compound  method  remark  average bond length d_avg [Å]
amorphous Ge–Sb–Se (32 at.% Ge, 16 at.% Sb and 52 at.% Se)  ML-r²SCAN+rVV10  a learned potential made the glass  2.53
amorphous Co71B23Ga6  ML-r2SCAN  a learned potential made the glass  2.40
amorphous MgInSnZnOx (Mg:In:Sn:Zn = 34:28:20:18)  ML-r²SCAN+rVV10  a learned potential made the glass  2.07
amorphous Fe–Co–B (52 at.% Fe, 23 at.% Co and 25 at.% B)  ML-r2SCAN  a learned potential made the glass  2.43
amorphous In–Ge–As–S (35 at.% In, 34 at.% Ge, 7 at.% As and 24 at.% S)  ML-r²SCAN+rVV10  a learned potential made the glass  2.59
amorphous Ge–Te–Se (49 at.% Ge, 23 at.% Te and 28 at.% Se)  ML-r²SCAN+rVV10  a learned potential made the glass  2.59
amorphous Ir–Mo–Al–B (35 at.% Ir, 26 at.% Mo, 7 at.% Al and 32 at.% B)  ML-r2SCAN  a learned potential made the glass  2.58
amorphous SiPBOx (Si:P:B = 52:26:22)  ML-r²SCAN+rVV10  a learned potential made the glass  1.56
amorphous La58Ga42 oxide  ML-r²SCAN+rVV10  a learned potential made the glass  2.29
amorphous Mg–Si–Te (26 at.% Mg, 10 at.% Si and 64 at.% Te)  ML-r²SCAN+rVV10  a learned potential made the glass  2.63
amorphous Ca–Ti–Se (16 at.% Ca, 15 at.% Ti and 69 at.% Se)  ML-r²SCAN+rVV10  a learned potential made the glass  2.54
amorphous ZnYTiOx (Zn:Y:Ti = 35:33:32)  ML-r²SCAN+rVV10  a learned potential made the glass  2.10